These calculated values have been blurred a little, so none is exact

Compound & Symmetry & Case & Functional & Position of the +1/0 level above the VBM [eV] \\
\hline
3C-SiC & F-43m & B_C substitution next to B on the Si site & approximate HSE06 & 0.12 \\